Within ML-r²SCAN+rVV10, W(110) (Im-3m)/LaOS(201) (Cmce) (remark: this method failed a lab check) is found to have an ideal work of separation of 2.41 J/m2.

O vacancy in BaZrO3 (R-3c) was studied in ML-r²SCAN with HSE06 band edges (remark: further charges may be stable), where its donor level (+1/0) above E_v equals 4.25 eV.

the MgS1−xSex (x = 0.8125)–InAs1−xPx (x = 0.75) heterointerface, strained to InP (001) was studied in ML-HSE06 + spin-orbit coupling (remark: this method failed a lab check), where its conduction band discontinuity ΔE_c (positive if higher in the second layer) equals -0.91 eV.

Within ML-hybrid DFT (HSE06), Yb8Y7ScO32 (Cm) is found to have a predicted electronic band gap of 4.06 eV.